Task: estimate the ML-HSE06 result for a gallium vacancy in Ga2Se3 (space group Cc, monoclinic) (remark: further charges may be stable).
Answer: trap level Et − Ev (0/-1) 0.54 eV

Task: estimate the ML-HSE06 result for F on Te's site in AgAlTeSe (space group I212121) (remark: further charges may be stable).
Answer: trap level Et − Ev (0/-1) 1.34 eV

Q: What does ML-HSE06 give for V on Y's site in YZnAsO (space group P4/nmm) (remark: further charges may be stable)?
A: The trap level Et − Ev (0/-1) is 0.62 eV.

Q: What does ML-r2SCAN with HSE06 band edges give for a silver vacancy in Ag2CdSiSe2S2 (space group C2, monoclinic) (remark: further charges may be stable)?
A: The trap level Et − Ev (0/-1) is 0.10 eV.